Machine-learning estimates, not calculations

ML-r2SCAN+rVV10 gives a film of Ba (110) on baddeleyite-type HfO2 (111) (remark: this method failed a lab check: a work of adhesion's change between two substrates) a work of separation (WoS) of 0.89 J/m^2. ML-r2SCAN+rVV10 predicts that Rb2Se3 (010) [Cmc21] covered by SrNbO3 (010) [Pnma] (remark: this method failed a lab check: work of separation) has a work of interfacial separation of 1.12 J/m^2.